Predictions of a model fitted to DFT for real and hypothetical materials

crystal  symmetry  method  remark  maximum zone-center phonon frequency (no LO-TO splitting) [cm^-1]
La3TiO5N  P-3m1  ML-HSE  without LO-TO splitting  753
Au2SF4  P1  ML-r²SCAN  without LO-TO splitting  659
BeGa2O4  I-42d  ML-r²SCAN  without LO-TO splitting  855
ordered GaSb0.25P0.75  P-43m  ML-r²SCAN+rVV10  without LO-TO splitting  359
CdBeSeS  P-1  ML-r²SCAN+rVV10  without LO-TO splitting  561
Ca2BNbSi2O10  P-1  ML-PBE0  without LO-TO splitting  1129
PbInNpBr6  P-31c  ML-r²SCAN+U+rVV10  without LO-TO splitting  167
Rb6AlTc3O13  P-42_1m  ML-r²SCAN  without LO-TO splitting  934
Ca4La2Mg3Zr4Al2  P-3m1  ML-r²SCAN  without LO-TO splitting  273
BaMn2O4  Pbcn  ML-r²SCAN+U  without LO-TO splitting  690
Ni3Al4O9  P-1  ML-r²SCAN  without LO-TO splitting  771
Ba3PSc2  Immm  ML-r²SCAN+rVV10  without LO-TO splitting  265
Ca4CdSi2P18  P2_1/c  ML-r²SCAN  without LO-TO splitting  510
C7H6O4S  P2_1/c  ML-r²SCAN  without LO-TO splitting  3248
K4Ti3S8  R-3m  ML-r²SCAN  without LO-TO splitting  412
cryolite-type Na3NiF6  -  ML-r²SCAN+U  without LO-TO splitting  552
(H3O)RbSO4  Pna2_1  ML-r²SCAN  without LO-TO splitting  3213
Lu3NS3  Pnma  ML-r²SCAN  without LO-TO splitting  629
Hf2TlSi  P6_3/mmc  ML-r²SCAN  without LO-TO splitting  376
Zr2TeSe3O12  P1  ML-r²SCAN  without LO-TO splitting  924
Na2MnGeO4  I-4  ML-r²SCAN  without LO-TO splitting  735
InGeS3  P-31m  ML-r²SCAN+rVV10  without LO-TO splitting  405
Si2RuSe4  R-3m  ML-r²SCAN+rVV10  without LO-TO splitting  467
BTi3Si3O12N  R3  ML-r²SCAN  without LO-TO splitting  1266
BaAu2O2  I4_1/amd  ML-r²SCAN  without LO-TO splitting  553
Rb4La3CeO8  Pm  ML-r²SCAN+U  without LO-TO splitting  475
Zr6ScFeNiBi  Cm  ML-r²SCAN+U  without LO-TO splitting  249
Na2ThAs2  P-3m1  ML-r²SCAN  without LO-TO splitting  203
Ni3(NO4)2·8H2O  C2/m  ML-r²SCAN+U+rVV10  without LO-TO splitting  3775
TlV3O8  C2/c  ML-HSE  without LO-TO splitting  1064
Cd5InTe6Se2  Fmm2  ML-r²SCAN+rVV10  without LO-TO splitting  204
Zr2Fe16Cu2W  I4/mmm  ML-r²SCAN  without LO-TO splitting  347